Within ML-r2SCAN+rVV10 with HSE06 band edges, platinum silicide (100) on top of titanium dioxide (112) (I41/amd) (remark: this method failed a lab check) is found to have an electron barrier of 0.20 eV.
Within ML-r2SCAN+rVV10, ZnTc2O8 (P3221) is found to have a formation energy of -1.52 eV/atom.
Within ML-r2SCAN with HSE06's shift, Si–Ca–Al–O–N glass (31.2 at.% Si, 5.7 at.% Ca, 4.1 at.% Al, 28.3 at.% O and 30.7 at.% N) (remark: a learned potential made the glass; this method failed a lab check) is found to have a predicted Tauc gap of 5.10 eV.
rhodium(001)/tellurium dioxide (101) (paratellurite structure) was studied in ML-r2SCAN+rVV10 with HSE06 band edges, where its electron barrier equals 2.00 eV.
Within ML-r2SCAN+rVV10 with HSE06 band edges, Be-site Li in tetragonal Cd4BeSe5 (No. 82) (remark: further charges may be stable) is found to have a transition level above valence band (0/-1) of 0.15 eV.
Within ML-r²SCAN, tetragonal FrLiCdS2 (No. 119) is found to have an electronic permittivity by r2SCAN of 4.36.
Within ML-HSE06, trigonal Fr3K(SeO3)2 (No. 164) is found to have a predicted band gap of 5.40 eV.
VAu2 on top of c-BN(110) was studied in ML-r2SCAN with HSE06 band edges (remark: this method failed a lab check), where its electron barrier equals 2.86 eV.